Machine-learning estimates, not calculations

Q: What does ML-estimated HSE06 give for the chlorine-manganese pair (Cl_As–Mn_Al) in zincblende AlAs (space group No. 216) (remark: shallow levels aren't counted)?
A: The (2+/1+) level relative to the valence band maximum is 0.15 eV.

Task: estimate the ML-predicted HSE06 result for a pair made of substitutional titanium on the indium site and interstitial vanadium in bixbyite In2O3.
Answer: E_b ((Ti_In-vanadium_i) (q = +4) formed from Ti_In (q = +1) + vanadium_i (q = +3), > 0 is attractive) -0.73 eV

Task: estimate the ML-predicted r2SCAN result for diffusion of interstitial nickel in La2O3 (space group No. 164) (hexagonal, +1 charge state).
Answer: migration barrier 0.74 eV

Q: What does estimated HSE06 give for Zr on Al's site next to interstitial Cu in θ-Al2O3 (space group C2/m) (remark: shallow levels aren't counted)?
A: The (3+/2+) level relative to the valence band maximum is 1.52 eV.

Task: estimate the estimated HSE06 result for the chlorine-iron pair (Cl_i–Fe_i) in C (space group No. 227).
Answer: E_b (neutral defects, > 0 is attractive) 2.3 eV

Q: What does estimated HSE06 give for the magnesium-copper pair (Mg_Ge–Cu_i) in alpha-quartz GeO2?
A: The E_b ((Mg_Ge-Cu_i) (q = +1) formed from Mg_Ge (q = 0) + Cu_i (q = +1), > 0 is attractive) is 1.75 eV.

Q: What does estimated HSE06 give for the iron-iron pair (Fe_Ti–Fe_Ti) in tetragonal TiSrO3 (space group No. 140)?
A: The E_b ((Fe_Ti-Fe_Ti) (q = -4) formed from Fe_Ti (q = -2) + Fe_Ti (q = -2), > 0 is attractive) is -0.29 eV.

Task: estimate the ML-predicted HSE06 result for the fluorine-antimony pair (F_N–Sb_Ga) in hexagonal GaN.
Answer: E_b (neutral defects, > 0 is attractive) 1.75 eV